formula, method, interface energy per unit area [J m⁻²]
"NbPt2/Si(111), with segregated Ir", ML-r2SCAN, -0.2
"Zr5Te4/Si(001), with segregated Bi", ML-r2SCAN, 0.8
YGa2/AlGaN2(10-10), ML-r2SCAN, 1.0
YTe/CdTe(001), ML-r2SCAN, -0.5
ZrZn on AlGaAs2(110), ML-r2SCAN, 0.1
CaSi/3C-SiC(001), ML-r2SCAN, 1.8
NiAs/SiGe(110), ML-r2SCAN, 0.7
AuGa2 on 6H-SiC(000-1), ML-r2SCAN, 1.6
ErSi/β-Ga2O3(001), ML-r2SCAN, -3.5
GdSi on AlAs(110), ML-r2SCAN, -0.2
ZrGa2/InGaP2(001), ML-r2SCAN, 0.4
IrTe2/AlN(10-10), ML-r2SCAN, 2.2
V3Sb/AlGaN2(000-1), ML-r2SCAN, 0.9
HfW2/CdS(000-1), ML-r2SCAN, -0.1
TaGe2/3C-SiC(001), ML-r2SCAN, 2.3
WP2/GaN(000-1), ML-r2SCAN, 1.9
"ErSb on Si(111), with segregated Bi", ML-r2SCAN, 0.9
HfSi/AlSb(001), ML-r2SCAN, 1.3
Ni2Ge/6H-SiC(0001), ML-r2SCAN, 1.5
LaRh3 on InGaAs2(110), ML-r2SCAN, -0.4
PdSi/β-Ga2O3(-201), ML-r2SCAN, -0.3
IrSi/CdS(0001), ML-r2SCAN, 1.5
V3Ir/Ge(110), ML-r2SCAN, 1.1
Hf2Ga3/AlGaN2(0001), ML-r2SCAN, 0.5
WGe2/SiGe(110), ML-r2SCAN, 1.1
Hf2Ni on AlGaSb2(001), ML-r2SCAN, 0.3
HfZn2 on AlGaSb2(001), ML-r2SCAN, 0.6
RhGa/CdZnTe2(001), ML-r2SCAN, 1.0
W2B/CdSe(10-10), ML-r2SCAN, 2.0
PtBi2 on GaN(10-10), ML-r2SCAN, 1.8
ZrRh3/β-Ga2O3(001), ML-r2SCAN, 0.5
Yb3Ge5/SiGe(001), ML-r2SCAN, 0.8